Throughout this document, values are a machine-learned model's estimates of what the named functional would produce, not calculations or measurements. Some random noise has been added.

With the ML-predicted r²SCAN+rVV10 functional, the relaxed work of separation (impurity left on the energetically preferred surface) for AgMg(110) bonded to aluminium diboride-structured scandium diboride (10-11) with 11.9 atoms/nm² of Zr in between (remark: this method has passed no lab check, and failed one on pairs that react) works out to about 2.2 J m-2.
For a system consisting of the complex formed by Na at the Ge position and the vanadium interstitial in zinc-blende SiGe (an ordered alloy), the ML-predicted HSE06 hybrid DFT binding energy Eb for neutral pair from neutral constituents (positive if bound) is 2.9 eV.
Note on platinum(111)/antifluorite-structured lithium oxide (111) with 1/3 ML of Cl between film and substrate (remark: not checked against measurements): relaxed separation work with ML-predicted r2SCAN meta-GGA is 0.37 J m-2.
The ML-predicted r²SCAN+rVV10 value of the relaxed film-substrate work of separation for fluorite-structured strontium fluoride (111) coated with sodium(110), with S at 1 monolayer coverage at the boundary (remark: this method failed a lab check: a work of adhesion's change between two substrates) is 0.3 J m-2.
Applied to tantalum(110) deposited over Mg at 7.9 atoms per nm² on titanium disilicide (010) (C54 type) (remark: this method has passed no lab check, and failed one on pairs that react), ML-predicted r²SCAN+rVV10 gives the relaxed separation work as 2.5 J m-2.
ML-predicted HSE06 hybrid DFT association energy (positive = bound) for neutral defects for the Te–Ag complex (Te_O–Ag_i) in ZrSiO4 (I4_1/amd, no. 141): about 0.9 eV.
For bismuth(0001) bonded to anti-CdI2-structured tantalum hemicarbide (01-12) with H at 1.50 monolayer coverage in between (remark: this method has passed no lab check, and failed one on pairs that react), the ML-predicted r²SCAN+rVV10 relaxed work of separation (cost per unit area of detaching the film, with the impurity on the more favourable face) is 0.7 J m-2.
Our ML-predicted r2SCAN meta-GGA estimate of the interfacial work of separation (both surfaces relaxed, impurity retained by the one that binds it more strongly) for the gold(111)/Co2Si-structured dinickel silicide (210) interface after the addition of 3.2 atoms/nm² of Cl (remark: not checked against measurements) is 0.85 J m-2.
ML-predicted r2SCAN meta-GGA segregation energy per atom (most stable interface position minus a position inside the semiconductor) for interstitial Mo at the interface that SiGe(001) forms with rhodium silicide (FeSi type) (remark: an idealized interface): -2.1 eV.
The relaxed film-substrate work of separation obtained with ML-predicted r2SCAN meta-GGA for the cobalt(0001)/Al-ended 211 MAX-structured Ti₂AlC(0001) interface with an amount of S equivalent to 0.38 ML (remark: not checked against measurements) is 0.9 J m-2.
The predicted complex binding energy (positive = bound) for neutral pair from neutral constituents for interstitial Ru next to P at the C position in zinc-blende carborundum, using ML-predicted HSE06 hybrid DFT, is about 1.1 eV.
For the Ag interstitial at the junction of strontium and silicon(110) (remark: an idealized interface), we find the ML-predicted r2SCAN meta-GGA dopant segregation energy to be -3.2 eV.
Next is a nearest-neighbor Ni_Al–V_O pair in rhombohedral lanthanum aluminium oxide, where ML-predicted HSE06 hybrid DFT puts the binding energy (positive if they attract) (between neutral defects) at about 2.3 eV.
The ML-predicted HSE06 hybrid DFT data give the binding energy (positive if bound) for neutral defects for the complex formed by Se at a substitutional site and Br at a substitutional site in diamond cubic silicon (Fd-3m) as 2.3 eV.
The short answer is that the ML-predicted HSE06 hybrid DFT binding energy of the added interstitial for interstitial Cu bound to a vacancy decorated with one Si on adjacent substitutional sites in α-Ge (remark: all defects neutral) is 3.58 eV.
